# Approximate values from a learned model for possibly hypothetical materials

[ML-r²SCAN with HSE06 band edges] CdZn4O5 in I-4m2, Ni on Zn's site, in the growth that favours it most (remark: further charges may be stable): formation energy for EF in the middle of the band gap = 0.31 eV